a (101)-oriented Co$_2$Al$_3$ surface (I4/mmm) was studied in ML-r2SCAN, where its E$_{surf}$ equals 2.3 J m⁻².

Within ML-r2SCAN with hybrid band edges, amorphous Ba0.5Zn0.5O0.73N0.18 on Ga2AsP (remark: a learned potential made the glass; this method failed a lab check) is found to have a conduction band offset (barrier for electrons) of 0.2 eV.